All results below come from a machine-learned surrogate that estimates what the named method would give; none is a calculation or measurement. Some random noise has been added.

For an overlayer of Bi(0001) on Al-terminated Nb<sub>2</sub>AlC(0001) with 2.4 C atoms per square nanometre at the buried interface (remark: not checked against measurements), we find the ML-DFT (r2SCAN) relaxed adhesion energy (work per area to split the interface, minimized over which surface keeps the impurity) to be about 0.3 J m⁻².
The ML-hybrid DFT (HSE06) binding energy (positive if they attract) (between neutral defects) for the cobalt-hafnium pair (Co$_{\mathrm{i}}$–Hf$_{\mathrm{i}}$) in cuprite (copper(I) oxide) is 1.0 eV.
The ML-DFT (r2SCAN) value of the dopant segregation energy for a substitutional Ga atom where BaGe<sub>6</sub> meets Si(001) (remark: an idealized interface) is -1.20 eV.
The short answer is that the ML-hybrid DFT (HSE06) interstitial detachment energy (cost of moving the added interstitial far from the cluster, all species neutral) for the defect in diamond-cubic Ge (Fd-3m) made by adding Co at an interstitial site to a vacancy decorated with four Zn on adjacent substitutional sites is 1.73 eV.
With ML-hybrid DFT (HSE06), the binding energy of the complex for neutral defects (isolated defects minus complex) for interstitial Co next to interstitial N in wurtzite BeO (P63mc) is about 6.0 eV.
Property: segregation energy per atom (most stable interface position minus a position inside the semiconductor); system: the Na interstitial sitting between the a-Ga<sub>2</sub>O<sub>3</sub> film and the Si(001) surface (remark: an idealized interface; a learned potential made the glass); ML-DFT (r2SCAN) value: -3.7 eV.
Note that the ML-DFT (r2SCAN) interface segregation energy (referenced to the dopant inside the semiconductor, negative if the best interface site attracts it) for the B interstitial at the interface of Ge(001) with an overlayer of WSi<sub>2</sub> (MoSi2 type) (remark: an idealized interface) is -2.9 eV.
If you need the binding energy (positive if they attract) (between neutral defects) for the yttrium-scandium pair (YGa–ScGa) in gallium(III) phosphide (GaP), ML-hybrid DFT (HSE06) gives about 0.7 eV.
Within ML-r2SCAN+rVV10, the relaxed interfacial work of separation for the Ga(010)/BeO(11-20) stack with N at 2.0 atoms per nm² between the layers (remark: this method failed a lab check: a work of adhesion's change between two substrates) comes to 0.76 J m⁻².
The table lists the ML-DFT (r2SCAN) segregation energy (energy change on moving the dopant from inside the semiconductor to its most stable interface site) for Se occupying one Si site where Y<sub>5</sub>Ge<sub>3</sub> meets Si(001) (remark: an idealized interface) as about -2.7 eV.
Entry for TiAl(101) bonded to BeAl<sub>2</sub>O<sub>4</sub>(101) with H at a dose of 1.1e15 cm^-2 in between (remark: not checked against measurements): ML-DFT (r2SCAN) work of separation (relaxed, with the impurity staying on whichever surface gives the lower energy) = 0.7 J m⁻².
As for the W interstitial at the plane of contact between Mo<sub>3</sub>Ge and SiGe(110) (remark: an idealized interface), the segregation energy per dopant atom with ML-DFT (r2SCAN) comes out at -2.9 eV.
The energy of segregation (dopant at the optimal interface site minus dopant in the semiconductor) obtained with ML-DFT (r2SCAN) for interstitial Cu at the NbGe<sub>2</sub> (CrSi2 type)/Si(110) interface (remark: an idealized interface) is -1.8 eV.
If ML-DFT (r2SCAN) is used for the interface between Nb(110) and YF<sub>3</sub>(010) containing S at a coverage of 1/4 ML (remark: not checked against measurements), the resulting interfacial work of separation is 0.3 J m⁻².
Density functional theory with ML-DFT (r2SCAN) puts the work of separation for a film of Ag(111) on Hf-terminated HfB<sub>2</sub>(0001) with 8.4e14 atoms/cm² of B at the interface (remark: not checked against measurements) at 2.73 J m⁻².
